Estimates only: a machine-learned model predicted what each named method would give, and no value below is a calculation or measurement. Some random noise has been added.

The entry for W(110) on Ti-ended Ti5Si3(0001) (Mn5Si3 structure) with an amount of O equivalent to 0.87 ML trapped beneath the film (remark: not checked against measurements) records the ML-predicted r2SCAN relaxed work of separation as 1.5 J/m².
In this work, the dopant segregation energy for an interstitial Cu atom where Re meets Si(110) (remark: an idealized interface) at the ML-predicted r2SCAN level is about -1.2 eV.
ML-predicted r2SCAN interfacial segregation energy for a single S interstitial at the interface that Si(110) forms with Pb (remark: an idealized interface): -3.5 eV.
Evaluating the incremental binding energy (separate cluster and interstitial minus the combined complex, all neutral) for a cluster of one C substituted next to a vacancy in Si after capturing a single Cr interstitial with ML-predicted HSE06 gives 4.2 eV.
The neutral-interstitial binding energy for the defect in Si (Fd-3m) made by adding one Au atom in an interstitial position to a vacant site bordered by one Bi in substitutional positions, according to ML-predicted HSE06, is 4.09 eV.
Turning to the nearest-neighbour pair of As at a site normally held by O and Ga substituting for Y in bixbyite Y2O3, the ML-predicted HSE06 pair binding energy (energy of the isolated neutral defects minus that of the neutral pair) amounts to about 1.5 eV.
For an interstitial Ni atom with a single Si vacancy as its nearest neighbour in SiGe, ML-predicted HSE06 gives the binding energy (neutral pair relative to its separate neutral parts, positive if bound) as about 3.2 eV.
For a system consisting of a vacancy with three Se and one Zn on neighbouring lattice sites in Si (Fd-3m), the ML-predicted HSE06 total binding energy (energy released on assembling the neutral cluster from isolated neutral defects) is 10.1 eV.
Modelling the C-on-O substitution and one Ti atom in an interstitial position on neighbouring sites in Al2O3 (R-3c) with ML-predicted HSE06, one finds that the binding energy (drop in energy from two distant neutral defects to one neutral pair) is 7.32 eV.
Q: What is the ML-predicted r2SCAN+rVV10 relaxed work of separation (cost per unit area of detaching the film, with the impurity on the more favourable face) for NiAl(110) on Mo2C(111) (ζ-Fe2N structure) with Al at a dose of 5.1e14 cm^-2 trapped beneath the film (remark: this method has passed no lab check, and failed one on pairs that react)? A: 3.1 J/m².
For a single vanadium interstitial placed at the LaCu2-on-Si(111) interface (remark: an idealized interface), the ML-predicted r2SCAN interfacial segregation energy is -1.2 eV.
The entry for an extra Ta atom between lattice sites next to a single Sr atom replacing Ge in SiGe, ordered as zinc blende (the real alloy is random) records the ML-predicted HSE06 neutral-state binding energy as about 2.6 eV.
Using ML-predicted HSE06, we find that the pair binding energy (energy of the isolated neutral defects minus that of the neutral pair) for Na occupying one Si site next to the Be_Si substitutional defect in silicon is 2.0 eV.
Entry for the Mn interstitial held at a complex of one vacancy and two Si on adjoining lattice sites in germanium: ML-predicted HSE06 neutral-interstitial binding energy = about 4.0 eV.
Next is a single Ti interstitial at the interface of YSn3 on SiGe(001) (remark: an idealized interface), where ML-predicted r2SCAN puts the segregation energy (negative when the best interface site is more stable than a site inside the semiconductor) at -1.5 eV.
Entry for one S atom in an interstitial position next to substitutional vanadium on the Ge site in SiGe, ordered as zinc blende (the real alloy is random): ML-predicted HSE06 pair binding strength (energy by which the neutral pair lies below its separate neutral constituents) = 2.41 eV.
Result for Si3N4 with the Pd_i defect sitting right next to one B atom in an interstitial position, ML-predicted HSE06 level, binding energy (cost of moving the two defects far apart, all species neutral): about 2.25 eV.
The predicted pair binding energy (neutral charge states, negative if unbound) for one Na atom in an interstitial position and one vanadium atom in an interstitial position on neighbouring sites in germanium, using ML-predicted HSE06, is 0.79 eV.
